# Values estimated by a neural network for possibly hypothetical materials

## (101)-oriented lutetium hafnate surface (space group P-42_1m)
ML-r2SCAN meta-GGA results
surface energy per unit area: 1.19 J m⁻²

## TaNb8Mo3Se16 (space group P-3m1), (01-12) surface
ML-r2SCAN meta-GGA results
surface energy per unit area: 0.81 J m⁻²

## Pt5CuAs (space group P4/mmm), (100) surface
ML-r2SCAN meta-GGA results
surface energy per unit area: 1.64 J m⁻²

## (10-10)-oriented As4O12PdZn surface (space group P-31m)
ML-r2SCAN meta-GGA results
surface energy per unit area: 1.08 J m⁻²